# ML estimates for materials that may not exist

[ML-r2SCAN] Ti₅VNi₄ (P4/m): bare plasma frequency ω_pl = 2.59 eV
[ML-r2SCAN] LaRuIn (C2/m): bare plasma frequency ω_pl = 2.90 eV
[ML-r2SCAN] CaSr10Ag2 (Fmmm): bare plasma frequency ω_pl = 2.45 eV
[ML-r2SCAN] DyPt₃Si₂ (Imma): bare plasma frequency ω_pl = 3.38 eV
[ML-r2SCAN] Mg₆Ge₂Si (P-62m): bare plasma frequency ω_pl = 2.51 eV
[ML-r2SCAN, from the Fermi surface] Sm2Cr2C3 (C2/m): directionally averaged Drude plasma energy = 2.19 eV
[ML-r2SCAN] GaPtSn (Pnma): bare plasma frequency ω_pl = 5.87 eV
[ML-r2SCAN] Hf6Fe5Sn6GePd2 (Pmm2): bare plasma frequency ω_pl = 1.89 eV
[ML-r2SCAN] Ca₂₄Mo₅Pd₃Pt₁₅Au (I4₁/a): bare plasma frequency ω_pl = 1.74 eV
[ML-r2SCAN] YZr₂NbGa₄Pt₆ (Imm2): bare plasma frequency ω_pl = 2.56 eV
[ML-r2SCAN] Sc6Rh5Ge (Immm): bare plasma frequency ω_pl = 3.66 eV
[ML-r2SCAN] Ti₁₅V₂Au₄ (P4/mmm): bare plasma frequency ω_pl = 2.11 eV